Machine-learning estimates, not calculations

diamond, S at a site normally held by C with Na at a site normally held by C as its nearest neighbour
functional: ML-HSE06
remark: shallow levels aren't counted
(-1/-2) level measured from the valence band maximum: 4.79 eV

zinc-blende GaP, nearest-neighbour pair of Mn substituting for Ga and an extra O atom between lattice sites
functional: ML-HSE06
remark: shallow levels aren't counted
transition level above valence band (0/-1): 0.82 eV

4H-SiC, Al_Si-Pt_Si complex
functional: estimated HSE06
remark: shallow levels aren't counted
transition level above valence band (-2/-3): 2.93 eV

alpha-quartz SiO2, Ge_Si-Cu_i complex
functional: estimated HSE06
remark: shallow levels aren't counted
transition level above valence band (+1/-1): 5.02 eV

polar orthorhombic HfO2, N_O-V_O complex
functional: estimated HSE06
remark: shallow levels aren't counted
energy of the +1/0 transition above the valence band top: 4.08 eV

Hf0.5Zr0.5O2 in hafnia's polar orthorhombic form, with Hf and Zr in alternate (001) planes, C_Zr-La_Hf complex
functional: ML-HSE06
remark: shallow levels aren't counted
ε(+1/0) referenced to the valence band edge: 0.92 eV

monoclinic Ga2O3, Sr replacing a Ga atom paired with a N interstitial
functional: estimated HSE06
remark: shallow levels aren't counted
ε(-1/-2) referenced to the valence band edge: 3.23 eV

monoclinic ZrO2, Ti on Zr's site next to Zn on Zr's site
functional: surrogate HSE06
remark: shallow levels aren't counted
energy of the +3/+2 transition above the valence band top: 0.15 eV

wurtzite GaN, S_N substitution next to an extra, interstitial Mn atom
functional: estimated HSE06
remark: shallow levels aren't counted
+2/+1 thermodynamic level (from VBM): 1.78 eV

crystalline InGaZnO4, with Ga and Zn ordered in rows, Re_Ga substitution beside an indium atom occupying an oxygen site
functional: ML-estimated HSE06
remark: shallow levels aren't counted
+1/0 level relative to the VBM: 2.7 eV

Si2N2O (Cmc21), B on Si's site next to Se on O's site
functional: ML-predicted HSE06
remark: shallow levels aren't counted
transition level above valence band (+2/+1): 0.54 eV

bulk hexagonal BN, Lu_B substitution paired with an O_i interstitial
functional: ML-predicted HSE06
remark: shallow levels aren't counted
transition level above valence band (+2/+1): 0.24 eV

rutile TiO2 (P42/mnm), C on O's site next to Ta on Ti's site
functional: ML-estimated HSE06
remark: shallow levels aren't counted
transition level above valence band (+5/-1): 2.53 eV

zinc-blende GaAs, Sr_Ga-V_As complex
functional: ML-estimated HSE06
remark: shallow levels aren't counted
transition level above valence band (0/-2): 1.1 eV

Si-I, first-neighbour pair formed by an extra Mn atom between lattice sites and a single Mn interstitial
functional: surrogate HSE06
remark: shallow levels aren't counted
thermodynamic charge transition level (+2/+1) from the valence band: 0.69 eV

θ-Al2O3, O monovacancy adjacent to the Cr_i defect
functional: ML-estimated HSE06
remark: shallow levels aren't counted
+3/+2 charge-state transition energy above the VBM: 2.18 eV

litharge-type SnO, Cd_Sn-F_O complex
functional: estimated HSE06
remark: shallow levels aren't counted
ε(+1/-1) above the valence band maximum: 0.17 eV